Output of a DFT surrogate for known or invented materials:

With ML-r2SCAN and r2SCAN+rVV10, we obtain for NbVBi2P4Se12 [C2/c] an electronic permittivity of 9.8.
Calculations on Cu2PScO6 [Fm-3m] with ML-HSE yield an electronic permittivity of 4.42.
With ML-HSE, we obtain for Hf2Pd2GaBi intermetallic [I-42d] an electronic permittivity of 18.7.
Calculations on Na3Ge3TaSi2O14 [P321] with ML-r²SCAN yield an electronic permittivity by r2SCAN of 2.97.